Estimates for ideal, clean interfaces

{"compound": "Li(110) on LaInO3(010)", "method": "ML-predicted r2SCAN+rVV10", "remark": "this method failed a lab check: a work of adhesion's change between two substrates", "work of separation (WoS) [J/m2]": 3.37}
{"compound": "R3c Ag3AsS3(11-20) on Fm-3m LiI(100)", "method": "ML-predicted r2SCAN+rVV10", "work of interfacial separation [J/m2]": 0.35}
{"compound": "Ta(110)/Cu3Ge(100) interface", "method": "ML-predicted r2SCAN+rVV10", "work of interfacial separation [J/m2]": 3.75}
{"compound": "Pm-3m MgPd(110) on Pn-3m Cu2O(110)", "method": "ML-predicted r2SCAN+rVV10", "remark": "this method failed a lab check: work of separation", "work of interfacial separation [J/m2]": 2.26}